Machine-learning estimates, not calculations

compound; functional; remark; separation work [J/m2]
Cmcm TaB(111) on Cmc21 Zn2PN3(100); ML-predicted r2SCAN+rVV10; this method failed a lab check: work of separation; 1.89